# Surrogate-model predictions for known or invented materials (not first-principles results)

With ML-r2SCAN+rVV10, we obtain for the VN(100)/1L-ZrNCl junction an unrelaxed interfacial cleavage energy of 0.54 J/m².
Calculations on monolayer HfS2 on PtTe2 with ML-r2SCAN+rVV10 yield an unrelaxed interfacial cleavage energy of 0.27 J/m².
With ML-r2SCAN+rVV10, we obtain for the TiN(110)/1L-Bi2Te3 junction an unrelaxed interfacial cleavage energy of 1.44 J/m².
With ML-r2SCAN+rVV10, we obtain for the Fe(100)/1L-MoSi2N4 junction an unrelaxed interfacial cleavage energy of 0.50 J/m².
Calculations on the CoSi2(110)/1L-MoS2 junction with ML-r2SCAN+rVV10 yield an unrelaxed interfacial cleavage energy of 0.66 J/m².
With ML-r2SCAN+rVV10, we obtain for the Bi(01-12)/1L-α-In2Se3 (tetrahedral In down) junction an unrelaxed interfacial cleavage energy of 0.28 J/m².
With ML-r2SCAN+rVV10, we obtain for the Pd(100)/1L-GaSe junction an unrelaxed interfacial cleavage energy of 1.25 J/m².
With ML-r2SCAN+rVV10, we obtain for the Rh(110)/1L-MoS2 junction an unrelaxed interfacial cleavage energy of 1.90 J/m².
With ML-r2SCAN+rVV10, we obtain for the Pb(111)/1L-MoSi2N4 junction an unrelaxed interfacial cleavage energy of 0.32 J/m².
Calculations on monolayer SnO on NiTe2 with ML-r2SCAN+rVV10 yield an unrelaxed interfacial cleavage energy of 0.26 J/m².
Calculations on monolayer ZrNCl on RuAl(110) with ML-r2SCAN+rVV10 yield an unrelaxed interfacial cleavage energy of 0.37 J/m².
With ML-r2SCAN+rVV10, we obtain for the Ti2CCl2/1L-GaSe junction an unrelaxed interfacial cleavage energy of 0.23 J/m².
With ML-r2SCAN+rVV10, we obtain for the Ni(100)/1L-Bi2Te3 junction an unrelaxed interfacial cleavage energy of 2.80 J/m².
Calculations on the Cd(10-10)/1L-MoSSe (Se side down) junction with ML-r2SCAN+rVV10 yield an unrelaxed interfacial cleavage energy of 0.43 J/m².
Calculations on the Ta2Se/1L-PtS2 junction with ML-r2SCAN+rVV10 yield an unrelaxed interfacial cleavage energy of 0.38 J/m².
With ML-r2SCAN+rVV10, we obtain for the Ru(0001)/1L-GaS junction an unrelaxed interfacial cleavage energy of 1.23 J/m².
With ML-r2SCAN+rVV10, we obtain for the Cu(110)/1L-SnS2 junction an unrelaxed interfacial cleavage energy of 4.36 J/m².
Calculations on the Ti2CCl2/1L-MoSSe (S side down) junction with ML-r2SCAN+rVV10 yield an unrelaxed interfacial cleavage energy of 0.30 J/m².
Calculations on the In(001)/1L-MoSSe (S side down) junction with ML-r2SCAN+rVV10 yield an unrelaxed interfacial cleavage energy of 0.45 J/m².
With ML-r2SCAN+rVV10, we obtain for the Y(10-10)/1L-GaSe junction an unrelaxed interfacial cleavage energy of 5.49 J/m².
Calculations on the ZrSiS/1L-GeSe junction with ML-r2SCAN+rVV10 yield an unrelaxed interfacial cleavage energy of 0.36 J/m².
With ML-r2SCAN+rVV10, we obtain for monolayer PtTe2 on Ru(10-10) an unrelaxed interfacial cleavage energy of 2.34 J/m².
With ML-r2SCAN+rVV10, we obtain for monolayer h-BN on Ir(100) an unrelaxed interfacial cleavage energy of 0.50 J/m².
Calculations on monolayer HfS2 on Cu(111) with ML-r2SCAN+rVV10 yield an unrelaxed interfacial cleavage energy of 0.96 J/m².
Calculations on the Rh(111)/1L-WSi2N4 junction with ML-r2SCAN+rVV10 yield an unrelaxed interfacial cleavage energy of 0.54 J/m².
Calculations on monolayer MoSi2N4 on Fe(110) with ML-r2SCAN+rVV10 yield an unrelaxed interfacial cleavage energy of 0.44 J/m².
With ML-r2SCAN+rVV10, we obtain for the ZrSiSe/1L-HfS2 junction an unrelaxed interfacial cleavage energy of 0.25 J/m².
Calculations on the Cd(10-10)/1L-HfS2 junction with ML-r2SCAN+rVV10 yield an unrelaxed interfacial cleavage energy of 0.45 J/m².
Calculations on monolayer MoSSe (S side down) on Sn(101) with ML-r2SCAN+rVV10 yield an unrelaxed interfacial cleavage energy of 0.41 J/m².
With ML-r2SCAN+rVV10, we obtain for the NbSe2/1L-α-In2Se3 (octahedral In down) junction an unrelaxed interfacial cleavage energy of 0.24 J/m².
Calculations on the Ca2N/1L-PdS2 junction with ML-r2SCAN+rVV10 yield an unrelaxed interfacial cleavage energy of 2.25 J/m².
Calculations on monolayer PtSe2 on Ti(0001) with ML-r2SCAN+rVV10 yield an unrelaxed interfacial cleavage energy of 3.93 J/m².